Machine-learning estimates, not calculations

Q: What does ML-predicted r2SCAN+rVV10 give for a film of Pm-3m MgAg(110) on P6_222 NbSi2(10-10)?
A: The work of separation is 2.18 J/m².

Task: estimate the ML-predicted r2SCAN+rVV10 result for a film of I-42d ZnCN2(110) on Pm-3m KZnF3(110).
Answer: work of separation 0.63 J/m²

Task: estimate the ML-predicted r2SCAN+rVV10 result for P63/mmc Hf(10-10) on R-3c Ga2O3(01-12) (remark: this method failed a lab check: work of separation).
Answer: work of separation 3.77 J/m²

Task: estimate the ML-predicted r2SCAN+rVV10 result for a film of C2/m TiO(201) on F-43m GaSb(110) (remark: this method failed a lab check: work of separation).
Answer: work of separation 1.43 J/m²

Q: What does ML-predicted r2SCAN+rVV10 give for a film of P4/mmm Sr2Nb5O9(001) on Fm-3m ScSb(100)?
A: The work of separation is 1.46 J/m².

Q: What does ML-predicted r2SCAN+rVV10 give for a film of I4/mmm TiGa3(112) on Pnma Ni3B(011)?
A: The work of separation is 3.87 J/m².

Q: What does ML-predicted r2SCAN+rVV10 give for a film of Cmce CoGe2(111) on C2/m CuAl(001)?
A: The work of separation is 2.79 J/m².

Q: What does ML-predicted r2SCAN+rVV10 give for P63/mmc Ti3Al(10-10) on Fm-3m Ag(111)?
A: The work of separation is 2.66 J/m².

Task: estimate the ML-predicted r2SCAN+rVV10 result for Fm-3m VN(100) on Fm-3m TaN(100).
Answer: work of separation 1.91 J/m²

Q: What does ML-predicted r2SCAN+rVV10 give for Ca(001)/YVO4(100) (zircon type) (remark: this method failed a lab check: a work of adhesion's change between two substrates)?
A: The work of separation is 1.52 J/m².

Q: What does ML-predicted r2SCAN+rVV10 give for Cmcm TaB(001) on Pm-3m NbO(100)?
A: The work of separation is 4.23 J/m².

Q: What does ML-predicted r2SCAN+rVV10 give for a film of P-6m2 ZrTe(11-20) on R-3 BaSnF6(11-20) (remark: this method failed a lab check: work of separation)?
A: The work of separation is 1.06 J/m².

Task: estimate the ML-predicted r2SCAN+rVV10 result for a film of P6/mmm NbAu2(10-11) on P4/mmm NbIr(100).
Answer: work of separation 3.95 J/m²

Task: estimate the ML-predicted r2SCAN+rVV10 result for a film of P4/mmm TaRu(110) on P4_2/mnm TaO2(110).
Answer: work of separation 2.81 J/m²

Q: What does ML-predicted r2SCAN+rVV10 give for a film of Fd-3m ZrMo2(111) on Pnma BaCl2(001) (remark: this method failed a lab check: work of separation)?
A: The work of separation is 0.9 J/m².

Task: estimate the ML-predicted r2SCAN+rVV10 result for a film of Fm-3m InTe(100) on P4/nmm PaAs2(001).
Answer: work of separation 0.7 J/m²

Task: estimate the ML-predicted r2SCAN+rVV10 result for a film of I-4 Cu2ZnSnS4(100) on P-31m CaSb2O6(10-12).
Answer: work of separation 1.08 J/m²

Task: estimate the ML-predicted r2SCAN+rVV10 result for a film of P2_1/c Ba3P14(010) on Pa-3 MgSe2(100).
Answer: work of separation 0.38 J/m²

Task: estimate the ML-predicted r2SCAN+rVV10 result for Fm-3m Pt(100) on Fd-3m YPt2(100).
Answer: work of separation 4.27 J/m²

Task: estimate the ML-predicted r2SCAN+rVV10 result for a film of Fm-3m ScS(100) on Pnma Sr2Sn(100) (remark: this method failed a lab check: work of separation).
Answer: work of separation 0.59 J/m²

Task: estimate the ML-predicted r2SCAN+rVV10 result for a film of Cc Cu2GeSe3(010) on Cmcm InI(111).
Answer: work of separation 0.45 J/m²

Task: estimate the ML-predicted r2SCAN+rVV10 result for a film of P2_13 CoSi(110) on R-3m Bi3Se4(0001).
Answer: work of separation 1.06 J/m²

Q: What does ML-predicted r2SCAN+rVV10 give for a film of P-3m1 MgI2(01-11) on R-3m RbTbSe2(10-11)?
A: The work of separation is 0.56 J/m².

Task: estimate the ML-predicted r2SCAN+rVV10 result for P4/mbm Hf3Si2(110) on Cmm2 V2MoO8(010) (remark: this method failed a lab check: work of separation).
Answer: work of separation 4.69 J/m²

Task: estimate the ML-predicted r2SCAN+rVV10 result for Pm-3m BaMoO3(100) on Pm-3m NiAl(111).
Answer: work of separation 2.34 J/m²

Task: estimate the ML-predicted r2SCAN+rVV10 result for a film of P6_3/mmc PtSn(10-11) on Pnnm PtO2(110) (remark: this method failed a lab check: work of separation).
Answer: work of separation 2.61 J/m²

Q: What does ML-predicted r2SCAN+rVV10 give for a film of P6_3/mmc Tl(0001) on Pbcn Mo2C(010)?
A: The work of separation is 2.07 J/m².

Q: What does ML-predicted r2SCAN+rVV10 give for a film of I-42m V3S(110) on P6_3/mmc Er(10-11)?
A: The work of separation is 2.62 J/m².

Task: estimate the ML-predicted r2SCAN+rVV10 result for a film of P6_3/mmc Ho(0001) on P6_3mc Ru7B3(0001).
Answer: work of separation 4.68 J/m²

Task: estimate the ML-predicted r2SCAN+rVV10 result for a film of Fm-3m LaSb(100) on Pmc2_1 AlGaN2(010) [wurtzite (10-10)] (remark: this method failed a lab check: work of separation).
Answer: work of separation 1.23 J/m²

Task: estimate the ML-predicted r2SCAN+rVV10 result for a film of Cmcm Nb2B3(010) on Cmcm SnSe(111) (remark: this method failed a lab check: work of separation).
Answer: work of separation 2.68 J/m²

Q: What does ML-predicted r2SCAN+rVV10 give for a film of I4/mcm Ta5Si3(110) on P6/mmm YSi2(11-20)?
A: The work of separation is 3.4 J/m².